Surrogate-model predictions

With ML-estimated HSE06, we obtain for the (Al_Hf + V_Hf) complex in monoclinic hafnia a binding energy (positive if they attract) (Al_Hf(-1) + v_Hf(-2) → Al_Hf–v_Hf(-3)) of 0.76 eV.

With ML-estimated HSE06, we obtain for diffusion of interstitial Ni in 3C-silicon carbide (F-43m) (q = +2) a migration barrier of 2.82 eV.